# Properties predicted by machine learning for materials that may not exist (not simulated directly)

According to ML-DFT-r2SCAN, the (211) surface of Sc3GeB (Pm-3m) has an E_vac − E_F of 2.98 eV. At the ML-r²SCAN+U, with HSE06's ε∞ level, TlFeO4C (R-3m) shows a total (electronic + ionic) dielectric constant of 16.0. At the ML-DFT-r2SCAN level, melt-quenched amorphous In–Ga–Te (10 at.% In, 8 at.% Ga and 82 at.% Te) (remark: a learned potential made the glass) shows a static relative permittivity of 31.9. At the ML-RPBE level, NiCo6Ta(100) (P4/mmm) shows a S adsorption energy (RPBE) of -2.45 eV. At the ML-DFT-r2SCAN level, melt-quenched amorphous ZrMgPOx (Zr:Mg:P = 54:37:9) (remark: a learned potential made the glass) shows a static relative permittivity of 17.0. At the ML-DFT-r2SCAN level, Ga2ZnAs2(0001) (P-6) shows an ionization energy of 4.60 eV. At the ML-DFT-r2SCAN level, a-Fe–Ta (77 at.% Fe and 23 at.% Ta) (remark: a learned potential made the glass) shows a mass per unit volume of 10.66 g/cm^3. At the ML-HSE06+SOC level, GaAs0.375Sb0.625/In0.5Al0.5As on InAs(001) (remark: this method failed a lab check) shows a valence band lineup (GaAs0.375Sb0.625 measured from In0.5Al0.5As) of 0.63 eV.